Estimated by a model fitted to DFT

[ML-r2SCAN+rVV10] ScGe(001) [Cmcm]/RbAlF4(100) [P4/mbm] junction (remark: this method failed a lab check: work of separation): W_sep = 0.78 J/m^2
[ML-r2SCAN+rVV10] AlB2(10-12) [P6/mmm]/Fe(110) [Im-3m] junction: W_sep = 4.19 J/m^2
[ML-r2SCAN+rVV10] Ta(110) on N-ended TaN(10−12) (tungsten carbide structure) (remark: this method has passed no lab check, and failed one on pairs that react): W_sep = 4.52 J/m^2
[ML-r2SCAN+rVV10] VN(100) [Fm-3m]/CaO2(001) [I4/mmm] junction (remark: this method failed a lab check: work of separation): W_sep = 0.67 J/m^2
[ML-r2SCAN+rVV10] NdPt2(100) [Fd-3m]/InTe(100) [Fm-3m] junction: W_sep = 1.79 J/m^2
[ML-r2SCAN+rVV10] Mo(110) on NbSi2(11−21) (C40 structure) (remark: this method has passed no lab check, and failed one on pairs that react): W_sep = 4.44 J/m^2
[ML-r2SCAN+rVV10] interface between Cr(110) and LiYF4(112) (remark: this method failed a lab check: a work of adhesion's change between two substrates): W_sep = 0.83 J/m^2
[ML-r2SCAN+rVV10] BaNb4O6(001) [P4/mmm]/NiS(11-20) [R3m] junction: W_sep = 1.42 J/m^2
[ML-r2SCAN+rVV10] PdCoO2(01-12) [R-3m]/SrGeTeO6(11-20) [P312] junction (remark: this method failed a lab check: work of separation): W_sep = 1.39 J/m^2
[ML-r2SCAN+rVV10] P-62m NaO(10-10) on P42/mnm NiF2(110): W_sep = 1.03 J/m^2
[ML-r2SCAN+rVV10] F-43m NiMnSb(111) on P6/mmm SrPd5(10-10): W_sep = 3.92 J/m^2
[ML-r2SCAN+rVV10] P6/mmm YGa2(10-11) on I41/amd TiO2(112) (remark: this method failed a lab check: work of separation): W_sep = 1.14 J/m^2